Estimates from a network trained on simulations for real and hypothetical materials (not calculations)

Calculations on orthorhombic CuIrPbS4 (space group Imma, #74) with ML-r2SCAN yield a hole density-of-states effective mass of 2.00 m₀.
Calculations on triclinic F8Hg2MgPb (space group P1, #1) with ML-r²SCAN+U yield a hole density-of-states effective mass of 7.5 m₀.
With ML-r²SCAN+rVV10, we obtain for tetragonal BeBr4Na2 (space group I-42m, #121) a hole density-of-states effective mass of 4.9 m₀.
Calculations on N4H20B20Te4 (space group P-1) with ML-r²SCAN+rVV10 yield a hole density-of-states effective mass of 3.57 m₀.
Calculations on monoclinic Ag3Al4F13H6Pb (space group Cm, #8) with ML-r2SCAN yield a hole density-of-states effective mass of 10.3 m₀.
Calculations on C2H3CoO2 (space group P21/m) with ML-r²SCAN+rVV10 yield a hole density-of-states effective mass of 12.0 m₀.
With ML-r2SCAN, we obtain for tetragonal TiOF2 (titanium oxydifluoride) (space group P4bm, #100) a hole density-of-states effective mass of 6.2 m₀.
Calculations on cubic Cl4Fe5I7 (space group Ia-3d, #230) with ML-r²SCAN+U+rVV10 yield a hole density-of-states effective mass of 5.4 m₀.
With ML-r2SCAN, we obtain for trigonal AlAsHK (space group P3m1, #156) a hole density-of-states effective mass of 2.70 m₀.
With ML-r2SCAN, we obtain for trigonal Bi4CdTe7 (space group P-3m1, #164) a hole density-of-states effective mass of 0.58 m₀.
With ML-r²SCAN+rVV10, we obtain for KYTe4 (space group P4/nbm) a hole density-of-states effective mass of 0.84 m₀.
Calculations on ZnHF (space group Pmn21) with ML-r2SCAN yield a hole density-of-states effective mass of 1.98 m₀.
With ML-r2SCAN, we obtain for tetragonal Bi2I2LaLuO6Sr (space group I-4, #82) a hole density-of-states effective mass of 2.99 m₀.
Calculations on BaLaAlSe4 (space group P21/m) with ML-r²SCAN+rVV10 yield a hole density-of-states effective mass of 1.18 m₀.
With ML-r2SCAN, we obtain for SrZr3O4F6 (space group Fm-3m) a hole density-of-states effective mass of 9.4 m₀.
Calculations on orthorhombic KSnF3 (potassium trifluorostannate(II)) (space group Cmc21, #36) with ML-r²SCAN+rVV10 yield a hole density-of-states effective mass of 4.2 m₀.
With ML-r²SCAN+rVV10, we obtain for orthorhombic CuO3TlU (space group Cmcm, #63) a hole density-of-states effective mass of 12.4 m₀.
Calculations on monoclinic Ca5GeP2 (space group C2/c, #15) with ML-r²SCAN+rVV10 yield a hole density-of-states effective mass of 1.82 m₀.
Calculations on monoclinic Ca2O6Rb3Sb (space group C2/m, #12) with ML-r2SCAN yield a hole density-of-states effective mass of 8.5 m₀.
Calculations on tetragonal ClCsI2Sn (space group P4/mmm, #123) with ML-r²SCAN+rVV10 yield a hole density-of-states effective mass of 0.200 m₀.
With ML-r²SCAN+U, we obtain for trigonal Ba4O9Pa2 (space group P-3c1, #165) a hole density-of-states effective mass of 5.3 m₀.
With ML-r²SCAN+rVV10, we obtain for triclinic C12H12Br2O2Zn (space group P-1, #2) a hole density-of-states effective mass of 7.4 m₀.
With ML-r2SCAN, we obtain for V3SbO9 (space group Cmcm) a hole density-of-states effective mass of 7.4 m₀.
With ML-r2SCAN, we obtain for Na2Be2O3 (space group P21/c) a hole density-of-states effective mass of 9.2 m₀.